Task: estimate the ML-HSE06 result for SrPd2SnGe (P4/nmm).
Answer: estimated band gap 0.00 eV

Task: estimate the ML-GW (G0W0 from HSE06) result for ZnCuSi2AgSnTe6 (I-4).
Answer: estimated band gap 1.15 eV

Task: estimate the ML-HSE06 result for Ag2SbSBr3 (Fd-3m).
Answer: estimated band gap 2.02 eV

Q: What does ML-HSE06 give for Pt2V2O7 (C2/c)?
A: The estimated band gap is 2.12 eV.

Q: What does ML-HSE06 give for SrTa4O8 (Cm)?
A: The estimated band gap is 0.22 eV.

Q: What does ML-HSE06 give for V16W16O87Se (Cm)?
A: The estimated band gap is 1.37 eV.

Q: What does ML-HSE06 give for Hg11RuSe4S8 (P1)?
A: The estimated band gap is 0.07 eV.

Task: estimate the ML-HSE06 result for In6SnSe4 (Cmcm).
Answer: estimated band gap 0.00 eV

Q: What does ML-HSE06 give for V-phase Nb4Ni4Si7?
A: The estimated band gap is 0.00 eV.

Q: What does ML-HSE06 give for AgZn2InSe4 (I-4)?
A: The estimated band gap is 1.43 eV.

Task: estimate the ML-HSE06 result for Ba16AsP7O24N8 (Cm).
Answer: estimated band gap 4.47 eV

Q: What does ML-HSE06 give for Na4Pu3TiTe8 (R-3m)?
A: The estimated band gap is 0.24 eV.

Q: What does ML-DD-r2SCANH with spin-orbit coupling give for C12H16N6O6 (P21/c)?
A: The estimated band gap is 5.47 eV.

Task: estimate the ML-DD-r2SCANH with spin-orbit coupling result for In3SeS2O2 (P-1).
Answer: estimated band gap 1.76 eV

Task: estimate the ML-HSE06 result for HgAlOP (Pca21).
Answer: estimated band gap 1.08 eV

Q: What does ML-HSE06 give for Zn2GaSbS2 (Cmc21)?
A: The estimated band gap is 1.98 eV.

Task: estimate the ML-HSE06 result for Cd2Cu2Ge4PtCl18 (P-1).
Answer: estimated band gap 2.45 eV

Task: estimate the ML-HSE06 result for Tl5S3 (I4/mcm).
Answer: estimated band gap 0.00 eV

Q: What does ML-HSE06 give for C9H13NO3 (P21)?
A: The estimated band gap is 5.26 eV.

Task: estimate the ML-HSE06+D3 result for Cu2SnTeS2 (Cmc21).
Answer: estimated band gap 0.87 eV

Q: What does ML-HSE06 give for SrAl3(BN3)4 (R32)?
A: The estimated band gap is 0.00 eV.

Q: What does ML-HSE06 give for LiTl3Np2Se6 (C2/m)?
A: The estimated band gap is 1.23 eV.

Task: estimate the ML-HSE06 result for Na5Y7O6 (Immm).
Answer: estimated band gap 0.00 eV

Task: estimate the ML-G0W0 with spin-orbit coupling result for NaScZrO4 (Pmc21).
Answer: estimated band gap 6.22 eV

Task: estimate the ML-HSE06 result for KLi5PuMg2Br14 (P-1).
Answer: estimated band gap 2.00 eV

Task: estimate the ML-HSE06 result for CoIn2S4 (I41/amd).
Answer: estimated band gap 2.14 eV

Task: estimate the ML-HSE06 result for Ni7Al2S (I4/mmm).
Answer: estimated band gap 0.00 eV

Task: estimate the ML-HSE06 result for CrMgGa (I4mm).
Answer: estimated band gap 0.00 eV

Task: estimate the ML-HSE06 result for LiAuThTe3 (Cmcm).
Answer: estimated band gap 1.36 eV

Task: estimate the ML-HSE06 result for CsTiH28C30O8 (Ima2).
Answer: estimated band gap 2.49 eV

Q: What does ML-HSE06 give for Ba2LaGaSe5 (P-1)?
A: The estimated band gap is 2.49 eV.

Task: estimate the ML-HSE06 result for MgMoWO6 (P-1).
Answer: estimated band gap 1.47 eV